Estimated by a model fitted to DFT

At the ML-hybrid DFT (HSE06) level, the complex formed by interstitial Cu and interstitial vanadium in wurtzite GaN shows an association energy for Cu_i^• + vanadium_i^× + e⁻ ⇌ (Cu_i-vanadium_i)^× (isolated defects minus complex) of 1.36 eV.
At the ML-hybrid DFT (HSE06) level, the complex formed by substitutional Li on the Al site and substitutional Ti on the Al site in sapphire (Al2O3) shows an association energy for E_F = E_v + E_g/2 (isolated defects minus complex) of 1.31 eV.
According to ML-predicted hybrid DFT (HSE06), the complex formed by substitutional Si on the Mo site and substitutional Si on the Mo site in 2H-MoS2 (remark: shallow levels aren't counted) has an acceptor ionization energy (0/1-) of 0.2 eV.
At the surrogate hybrid DFT (HSE06) level, F on Si's site next to interstitial C in diamond cubic Si (space group Fd-3m) shows an association energy for F_Si′ + C_i^× ⇌ (F_Si-C_i)′ (isolated defects minus complex) of 3.28 eV.
According to ML-estimated hybrid DFT (HSE06), the complex formed by substitutional K on the Hf site and a Hf vacancy defect in ordered Hf0.5Zr0.5O2 (space group No. 7) (compositionally ordered alloy) has an association energy for K_Hf′ + Vac_Hf′ ⇌ (K_Hf-Vac_Hf)′′ (isolated defects minus complex) of 1.93 eV.
At the surrogate hybrid DFT (HSE06) level, the complex formed by a substitutional Bi impurity and a substitutional Cl impurity in Ge-I (remark: shallow levels aren't counted) shows a (2+/1+) level relative to the valence band maximum of 0.34 eV.
At the surrogate hybrid DFT (HSE06) level, the complex formed by substitutional Al on the Hf site and interstitial Ni in zircon-type HfSiO4 (remark: shallow levels aren't counted) shows a (2+/1+) level's depth below the conduction band minimum of 5.94 eV.
According to ML-hybrid DFT (HSE06), interstitial F next to interstitial Fe in 4H-SiC (space group P63mc) has an association energy for neutral pair from neutral constituents (isolated defects minus complex) of 3.09 eV.